Machine-learning estimates, not calculations

We ran ML-r2SCAN+rVV10 on Fm-3m Pt(111) on F-43m CuBr(110) (remark: this method failed a lab check: work of separation) and found that its separation work is 1.2 J/m².
We ran ML-r2SCAN+rVV10 on the nickel(111) [Fm-3m]/PtCoO2(0001) [R-3m] interface and found that its separation work is 5.6 J/m².